{"compound": "La4Si2O7Se3", "space_group": "I41/amd", "system": "Zr on La's site", "method": "ML-r2SCAN with HSE06 band edges", "remark": "further charges may be stable", "(+/0) charge transition level above the VBM [eV]": 2.17}
{"compound": "BaSnF6(11-20)/GaAs(111)A interface, coincidence cell 2", "method": "ML-r2SCAN+rVV10 with HSE06 band edges", "VBO (film relative to the substrate) [eV]": -6.69}
{"compound": "IrAmICl5", "space_group": "C2/c, monoclinic", "method": "ML-r2SCAN+U+rVV10", "hole effective mass [m_e]": 4.3}
{"compound": "BaNiGeMoAu2O7", "space_group": "P21/c, monoclinic", "system": "at 300 K", "method": "ML-r2SCAN+U", "lattice contribution to thermal conductivity in the isotopically pure limit [W/m-K]": 2.02}
{"compound": "PMoBr6", "space_group": "Cc, monoclinic", "system": "(2 2 -3) slab, from the bulk band edges", "method": "ML-DFT-HSE06", "ionization potential (IP) [eV]": 6.83}
{"compound": "amorphous Al39Te28Se33", "method": "ML-r2SCAN+rVV10", "remark": "a learned potential made the glass", "modulus of elasticity [GPa]": 32.4}
{"compound": "Fe4ZrY", "space_group": "P63mc, hexagonal", "system": "(11-20) slab", "method": "ML-DFT-r2SCAN", "γ_surf [J/m2]": 2.04}
{"compound": "HgCuAc2", "space_group": "P63/mmc, hexagonal", "system": "(0001) slab", "method": "ML-r2SCAN+rVV10", "γ_surf [J/m2]": 0.80}
{"compound": "Ga2BeCaSe4O", "space_group": "P-62m, hexagonal", "system": "at 300 K", "method": "ML-r2SCAN+rVV10", "lattice contribution to thermal conductivity in the isotopically pure limit [W/m-K]": 3.5}
{"compound": "ScCuEuSeS2", "space_group": "P6322, hexagonal", "system": "(10-12) slab", "method": "ML-r2SCAN+rVV10", "ionization potential (IP) [eV]": 3.51}
{"compound": "Ba2CrSi2Ge2Ir", "space_group": "P3m1, trigonal", "method": "ML-DFT-r2SCAN", "estimated band gap [eV]": 0.00}
{"compound": "CdMgSi2As4", "space_group": "Pc, monoclinic", "method": "ML-r2SCANh", "estimated band gap [eV]": 2.06}
{"compound": "MgO(100) on a TiSe(10-10) substrate", "method": "ML-r2SCAN+rVV10", "remark": "this method failed a lab check", "work per unit area to separate the interface into two free surfaces [J/m2]": 0.41}
{"compound": "Sb6Fe7", "space_group": "R-3m", "system": "Fe and Sb on each other's sites, charge: 0", "method": "ML-DFT-r2SCAN", "total energy change on exchanging the positions of two nearby atoms [eV]": 2.56}
{"compound": "Ta6O13(HfO3)2", "space_group": "P63/m", "system": "N on O's site, in the growth that favours it most", "method": "ML-r2SCAN+rVV10 with HSE06 band edges", "remark": "further charges may be stable", "defect formation energy with E_F halfway between the VBM and CBM [eV]": 2.04}
{"compound": "Re(0001)/Ru-terminated caesium chloride-type RuSi(111) interface", "method": "ML-r2SCAN+rVV10", "remark": "this method failed a lab check", "reversible work per unit area to separate the interface into two free surfaces [J/m2]": 4.22}